Ge1 Hg1 K2 S4 (I-42m) was studied in ML-r²SCAN shifted to the HSE06 gap, where its refractive-index anisotropy at 589 nm equals 0.3.
Ba1 Cu1 Ga2 Zn1 (I4/mmm) was studied in ML-r²SCAN, where its ε$_2$ at 2 eV excluding the intraband (Drude) term equals 17.